Rough figures, taken from calculations and perturbed at random

Formula & Symmetry & Case & Functional & Remark & Result \\
\hline
polar orthorhombic HfO2 & Pca21 & Si occupying one Hf site directly beside a vacant O site & approximate HSE06 & - & energy lowering upon pairing, Si_Hf(-2) + v_O(-1) → Si_Hf–v_O(-3) 0.76 eV \\
zinc-blende GaP & - & nearest-neighbor pair of a Zn atom occupying a Ga site and Cd at a Ga site & approximate HSE06 & - & charge-conserving binding energy for Cd_Ga(-1) + Zn_Ga(-1) + h⁺ → Cd_Ga–Zn_Ga(-1) -0.03 eV \\
diamond (C) & - & Al on the C site paired with Ge substituting for C & approximate HSE06 & - & reaction energy gain for Al_C(0) + Ge_C(0) → Al_C–Ge_C(0) -0.45 eV \\
2H-AlN & - & complex of a Si_Al substitution and a Ti_Al substitution & approximate HSE06 & - & position of the +1/0 level above the VBM 4.93 eV \\
InP & F-43m & Sn on interstitial sites with charge 0, zinc-blende & approximate HSE06 & - & migration barrier (in all three dimensions) 0.78 eV \\
SiO2 & - & Zn_i carrying total charge +2, α-quartz & approximate r2SCAN & - & hopping barrier for long-range diffusion (along [0 0 1]) 0.06 eV \\
HfZrO4 & Pc & one C atom in place of a host O atom and the Mg-on-Hf substitution on neighbouring sites, an ordered alloy & approximate HSE06 & the host may rearrange around C_O–Mg_Hf(+4); C_O–Mg_Hf(+4) may not be converged; the host may rearrange around C_O(+6); C_O(+6) may not be converged & binding energy (positive if they attract) (C_O(+6) + Mg_Hf(-2) → C_O–Mg_Hf(+4)) 3.58 eV \\
bulk hexagonal BN & - & O_N-V_B complex & approximate HSE06 & - & thermodynamic charge transition level (-1/-2) from the valence band 3.11 eV \\
α-Al2O3 & R-3c & F at an O site beside C on the O site & approximate HSE06 & - & binding energy for E_F pinned at the conduction band's bottom 0.71 eV \\
silicon & - & Sb on the Si sublattice paired with the Si interstitial at nearest-neighbour distance & approximate HSE06 & - & charge-neutral pair binding energy 0.56 eV \\
β-Ga2O3 & C2/m & Mg occupying one Ga site immediately neighbouring the Ga_i defect & approximate HSE06 & - & fixed-charge binding energy for Mg_Ga(-1) + Ga_i(+1) → Mg_Ga–Ga_i(0) 0.52 eV \\
Y2O3 & Ia-3 & C interstitial, q = +4, bixbyite & approximate r2SCAN & - & rate-limiting migration barrier (in all three dimensions) 2.56 eV \\